Machine-learning estimates, not calculations

Calculations on the Al_Si-N_i complex in diamond cubic Si in Fd-3m with surrogate HSE06 yield an energy released by the reaction Al_Si(-1) + N_i(+1) → Al_Si–N_i(0) of 1.15 eV. With estimated HSE06, we obtain for the S_N-Sr_Al pair in wurtzite AlN a binding energy (positive if they attract) (S_N(+1) + Sr_Al(0) → S_N–Sr_Al(+1)) of 0.26 eV. Calculations on As in place of one O atom next to the O vacancy in periclase (MgO) with surrogate HSE06 yield an association energy for As_O(+2) + v_O(+2) → As_O–v_O(+4) of -0.37 eV. With ML-HSE06, we obtain for the nearest-neighbour configuration of interstitial Mn and the Ni interstitial in monoclinic HfO2 in P21/c a binding energy of the pair in charge state +6 of -1.44 eV.